Machine-learning estimates, not calculations

crystal	system	method	pair binding energy (H_Si(0) + Cl_i(+1) → H_Si–Cl_i(+1)) [eV]
4H-SiC	H on Si's site next to interstitial Cl	ML-estimated HSE06	2.81